single-layer GaS/VS2 | ML-r²SCAN+rVV10 with HSE06 band edges (remark: this method failed a lab check) | electron barrier 1.96 eV
single-layer ZrS3/VS2 | ML-r²SCAN+rVV10 with HSE06 band edges (remark: this method failed a lab check) | electron barrier 0.95 eV
monolayer MoSSe (Se side down) on RhTe2 | ML-r²SCAN+rVV10 with HSE06 band edges (remark: this method failed a lab check) | electron barrier 1.19 eV
single-layer InSe/Ru(10-10) | ML-r²SCAN+rVV10 with HSE06 band edges (remark: this method failed a lab check) | electron barrier 1.02 eV
single-layer WSi2N4/TiS2 | ML-r²SCAN+rVV10 with HSE06 band edges (remark: this method failed a lab check) | electron barrier 2.38 eV
single-layer MoSi2N4/Pd(111) | ML-r²SCAN+rVV10 with HSE06 band edges (remark: this method failed a lab check) | electron barrier 0.70 eV
single-layer GaSe/TaS2 | ML-r²SCAN+rVV10 with HSE06 band edges (remark: this method failed a lab check) | electron barrier 2.45 eV
single-layer BiOCl/IrO2(110) | ML-r²SCAN+rVV10 with HSE06 band edges (remark: this method failed a lab check) | electron barrier 0.33 eV
single-layer WS2/Hf(10-10) | ML-r²SCAN+rVV10 with HSE06 band edges (remark: this method failed a lab check) | electron barrier 0.84 eV
monolayer HfS2 on Nb(110) | ML-r²SCAN+rVV10 with HSE06 band edges (remark: this method failed a lab check) | electron barrier 0.44 eV
single-layer WS2/Cd(0001) | ML-r²SCAN+rVV10 with HSE06 band edges (remark: this method failed a lab check) | electron barrier 0.32 eV
monolayer GaTe on Sn(101) | ML-r²SCAN+rVV10 with HSE06 band edges (remark: this method failed a lab check) | electron barrier 0.62 eV